Surrogate-model predictions

According to surrogate HSE06, the O–Ni complex (O_i–Ni_Al) in corundum (Al2O3) (remark: shallow levels aren't counted) has a transition level ε(3-/4-) measured from the VBM of 7.08 eV.

At the ML-HSE06 level, the Ti–Mg complex (TiBe–MgBe) in wurtzite BeO shows a pair binding energy (neutral defects, isolated defects minus complex) of 0.34 eV.

According to estimated HSE06, the vacancy–N complex (VZr–NO) in monoclinic ZrO2 (P2_1/c) has a pair binding energy (EF at the CBM, isolated defects minus complex) of -0.85 eV.

According to ML-estimated HSE06, F on O's site next to interstitial Fe in HfZrO4 (Pc) (an ordered alloy) has a pair binding energy ((F_O-Fe_i)^3- formed from F_O^- + Fe_i^2-, isolated defects minus complex) of 0.79 eV.

According to ML-HSE06, the Cr–As complex (Cr_i–As_Te) in zinc-blende CdTe (F-43m) has a pair binding energy ((As_Te-Cr_i)^+ formed from As_Te^- + Cr_i^2+, isolated defects minus complex) of 0.98 eV.

According to ML-HSE06, the Cu–Cl complex (Cu_i–Cl_i) in rutile SnO2 has a pair binding energy ((Cl_i-Cu_i)^0 formed from Cl_i^+ + Cu_i^+ + 2 e⁻, isolated defects minus complex) of 0.33 eV.

At the surrogate HSE06 level, the O–Re complex (O_i–Re_Si) in α-quartz SiO2 (remark: shallow levels aren't counted) shows a transition level ε(-/2-) measured from the VBM of 6.93 eV.

At the ML-HSE06 level, a pair made of a vanadium interstitial defect and a Se substitutional in Si-I shows a pair binding energy (EF at midgap, isolated defects minus complex) of 0.89 eV.

According to ML-estimated HSE06, the W–Be complex (WSi–BeSi) in zircon-type HfSiO4 has a pair binding energy ((Be_Si-W_Si)^2- formed from Be_Si^2- + W_Si^0, isolated defects minus complex) of 0.1 eV.

At the ML-estimated HSE06 level, the Be–S complex (Be_i–S_O) in monoclinic HfO2 (P2_1/c) shows a pair binding energy ((S_O-Be_i)^6+ formed from S_O^4+ + Be_i^2+, isolated defects minus complex) of -1.35 eV.

At the surrogate HSE06 level, Na on Ga's site next to a vacancy of O in β-Ga2O3 (C2/m) shows a pair binding energy ((Na_Ga-V_O)^2+ formed from Na_Ga^0 + V_O^2+, isolated defects minus complex) of 1.23 eV.

According to ML-r²SCAN, B-vacancy-assisted migration of B-site Sr in BAs (F-43m) (zinc-blende, charge state -4) has a migration barrier of 3.78 eV.

According to surrogate HSE06, F on O's site next to La on Zr's site in ZrSiO4 (I41/amd) has a pair binding energy (neutral defects, isolated defects minus complex) of 5.91 eV.

According to estimated HSE06, Si-vacancy-assisted migration of Si-site Mn in SiC (F-43m) (3C, charge state 0) has a migration barrier of 5.21 eV.

According to ML-predicted HSE06, the vacancy–Mg complex (VGa–MgGa) in zinc-blende GaP (F-43m) has a pair binding energy ((Mg_Ga-V_Ga)^3- formed from Mg_Ga^- + V_Ga^2-, isolated defects minus complex) of -0.37 eV.

At the estimated HSE06 level, the H–I complex (H_i–I_O) in wurtzite ZnO shows a pair binding energy (EF at midgap, isolated defects minus complex) of -0.43 eV.